Estimates for ideal, clean interfaces

CoAl(110) on an Y-terminated YB$_2$(0001) (aluminium diboride type) substrate
functional: ML-estimated r2SCAN+rVV10
remark: this method has passed no lab check, and failed one on pairs that react
ideal work of separation (W$_{sep}$): 3.12 J/m2